Approximate values from a learned model for materials that may not exist (not simulated directly).

We ran ML-r2SCAN on the silver–yttrium anti-site defect pair in YAg8 [I4/mmm] (charge: 0) and found that its ΔE for site exchange of a nearby atom pair is 0.75 eV.

When the carbon–nitrogen anti-site defect pair in Au8C3N4 [R-3m] (charge: 0) is calculated with ML-r2SCAN, the ΔE for site exchange of a nearby atom pair is 1.07 eV.

We ran ML-r2SCAN+rVV10 on As and Ge on each other's sites in Sn2GeAs4 [C2/m] (charge: 0) and found that its ΔE for site exchange of a nearby atom pair is 0.67 eV.

When the indium–calcium anti-site defect pair in CaRh2In [Pmmm] (charge: 0) is calculated with ML-r2SCAN, the ΔE for site exchange of a nearby atom pair is 0.95 eV.

When Y and Te on each other's sites in YCu2As2O4Te2 [C2/m] (charge: 0) is calculated with ML-r2SCAN, the ΔE for site exchange of a nearby atom pair is 4.25 eV.

We ran ML-r2SCAN on Pd and Au on each other's sites in Ca6Fe6Sn3Pd4Au2 [P3m1] (charge: 0) and found that its ΔE for site exchange of a nearby atom pair is -0.04 eV.

When the chromium–selenium anti-site defect pair in chromium diselenide [C2/m] (charge: 0) is calculated with ML-r2SCAN+rVV10, the ΔE for site exchange of a nearby atom pair is 3.33 eV.

When the gallium–tantalum anti-site defect pair in gallium tantalate [C2/m] (charge: 0) is calculated with ML-r2SCAN, the ΔE for site exchange of a nearby atom pair is 1.63 eV.